Estimates for ideal, clean interfaces

According to estimated r2SCAN+rVV10, cubic La(100) deposited on tetragonal K2MgH4(001) (remark: this method failed a lab check: work of separation) has a work of separation of 0.53 J/m².
According to estimated r2SCAN+rVV10, orthorhombic Ru5Si3(010) deposited on orthorhombic InPO4(010) (remark: this method failed a lab check: work of separation) has a work of separation of 1.19 J/m².
At the estimated r2SCAN+rVV10 level, hexagonal Ti(10-11) deposited on tetragonal TeO2(100) (remark: this method failed a lab check: work of separation) shows a work of separation of 6.53 J/m².
According to estimated r2SCAN+rVV10, cubic Co2FeAl(111) deposited on cubic NdMg2(111) has a work of separation of 3.11 J/m².